Approximate values from a learned model:

Calculations on LiScU2O4Cl8 (space group P-1) with ML-r2SCAN+rVV10 yield a predicted E_gap of 2.02 eV.